Estimates for ideal, clean interfaces

At the ML-estimated r²SCAN+rVV10 level, Fm-3m Th(100) on I4/mmm Ba2SnO4(001) (remark: this method failed a lab check: work of separation) shows an interface separation energy of 1.14 J/m^2.